Predictions of a model fitted to DFT for known or invented materials

With ML-DFT-r2SCAN, we obtain for Ni3Bi on amorphous SiO2 (remark: a learned potential made the glass; this method failed a lab check) a metal gate effective work function of 4.08 eV.